# Predictions of a model fitted to DFT for known or invented materials

We ran ML-r²SCAN on Ti2Mg4Zn (Immm) and found that its width of hyperbolic range is 0.00 eV.

We ran ML-r²SCAN on hexagonal CaCu3Ge8La7Ru7 (P-62m) and found that its lead of parallel spins over the best other order is 1 meV per magnetic atom.

When tetragonal InSc8 (I4/mmm) is calculated with ML-r²SCAN, the interband ε2 (1 eV) is 36.

We ran ML-r2SCAN+rVV10 on amorphous SnSiHfInOx (Sn:Si:Hf:In = 43:38:14:5) (remark: a learned potential made the glass) and found that its mean coordination of the cations is 5.1.

We ran ML-r²SCAN on monoclinic Pd2Sb3TeY6 (C2/m) and found that its least unscreened plasma energy over polarisations is 1.8 eV.

When K7Nb(SO4)6 (R-3) is calculated with ML-r2SCAN shifted to the HSE06 gap, the birefringence at long wavelengths is 0.010.

When monoclinic Ga2N4Sr3 (20-1) (C2/c) (from the bulk band edges) is calculated with ML-HSE, the electron affinity is 0.2 eV.

When rhombohedral Al15Ge4Li5ScTi3 (R3) is calculated with ML-r²SCAN, the elastic constant (C11) is 173 GPa.

We ran ML-r²SCAN on monoclinic AuIn3Pd13Se3Sn5 (Pm) and found that its reflectance (550 nm) is 56 %.

We ran ML-r2SCAN+rVV10 with HSE06 band edges on Fm-3m NaCl(100) on P21/c La2SiO5(100) and found that its conduction offset (film less substrate) is -0.2 eV.

We ran ML-HSE on tetragonal BeHg2K2Sb4Sn (P4_2/mcm) and found that its volume is 32 Å³/atom.

We ran ML-r2SCAN+rVV10 on Ca2MgBiSb (Cmc21) (at 300 K) and found that its median free path (heat carriers) is 27 nm.